C7H6O5 (P-1) / ML-r2SCAN+rVV10 / hole mass 6.2 m₀
BaMg6Sb2Se2O8 (Pnma) / ML-r2SCAN+rVV10 / hole mass 1.49 m₀
Cu4Ca3Al2O10 (Cc) / ML-r2SCAN+U / hole mass 2.84 m₀
BaLiBSe3 (C2/m) / ML-r2SCAN+rVV10 / hole mass 0.79 m₀
Ca3La6Se4S8 (P-42m) / ML-r2SCAN / hole mass 1.11 m₀
MgGa4As4S (R3m) / ML-HSE06 with spin-orbit coupling where it matters, averaged at 300 K, over all directions / ⟨mh*⟩ (HSE06) 0.44 m₀
Cs2CaBr3I (Immm) / ML-r2SCAN+rVV10 / hole mass 2.91 m₀
TlVO3 (P-1) / ML-r2SCAN+U / hole mass 1.93 m₀
Na2MgGeS4 (I-4) / ML-HSE06 with spin-orbit coupling where it matters, averaged at 300 K, over all directions / ⟨mh*⟩ (HSE06) 1.55 m₀
NaSH·H2O (C2/m) / ML-r2SCAN+rVV10 / hole mass 4.3 m₀
CsNpO2(CO3) (P2/m) / ML-r2SCAN / hole mass 28.3 m₀
K4RhSbCl12 (P4/mmm) / ML-r2SCAN+rVV10 / hole mass 3.05 m₀